Predictions of a model fitted to DFT for known or invented materials (not first-principles results).

We ran ML-r2SCAN+rVV10 on Zn(0001) on NaTaO3(010) (orthorhombic perovskite structure) (remark: this method failed a lab check) and found that its interface separation energy is 0.5 J/m².
When Au (111) on top of Sn-terminated orthorhombic perovskite-type CaSnO$_3$ (010) is calculated with ML-r2SCAN+rVV10 (remark: this method failed a lab check), the interface separation energy is 1.2 J/m².
We ran ML-r2SCAN+rVV10 on Li (110) on top of SiO$_2$ (100) (rutile type) (remark: this method failed a lab check) and found that its interface separation energy is 0.6 J/m².
When Fe (110) on top of C (111) (diamond type) is calculated with ML-r2SCAN+rVV10 (remark: this method failed a lab check), the interface separation energy is 2.5 J/m².
We ran ML-r2SCAN+rVV10 on Mo (110) on top of orthorhombic perovskite-type CaTiO$_3$ (100) (remark: this method failed a lab check) and found that its interface separation energy is 1.9 J/m².
We ran ML-r2SCAN+rVV10 on Pt$_3$Sn (111) on top of TaN (110) (rock salt type) (remark: this method failed a lab check) and found that its interface separation energy is 3.8 J/m².
We ran ML-r2SCAN+rVV10 on CuAu (101) on top of Ga-terminated 211 MAX-type Ti$_2$GaC (0001) (remark: this method failed a lab check) and found that its interface separation energy is 2.7 J/m².
We ran ML-r2SCAN+rVV10 on La (111) on top of zabuyelite-type Li$_2$CO$_3$ (001) (remark: this method failed a lab check) and found that its interface separation energy is 0.6 J/m².
We ran ML-r2SCAN+rVV10 on La(111) on Li3PO4(010) (lithiophosphate structure) (remark: this method failed a lab check) and found that its interface separation energy is 0.7 J/m².
We ran ML-r2SCAN+rVV10 on K (110) on top of scheelite-type BaWO$_4$ (001) (remark: this method failed a lab check) and found that its interface separation energy is 0.3 J/m².
When Ta (110) on top of fluorite-type CeO$_2$ (111) is calculated with ML-r2SCAN+rVV10 (remark: this method failed a lab check), the interface separation energy is 2.9 J/m².
When Co (0001) on top of rutile-type ZnF$_2$ (110) is calculated with ML-r2SCAN+rVV10 (remark: this method failed a lab check), the interface separation energy is 0.8 J/m².